ML-HSE06 predicts that SbTeSe2(011) (P1) (from the bulk band edges) has an ionization potential of 5.23 eV. ML-r2SCAN predicts that GaVO4(100) (F-43m) (from the bulk band edges) has an ionization potential of 8.35 eV.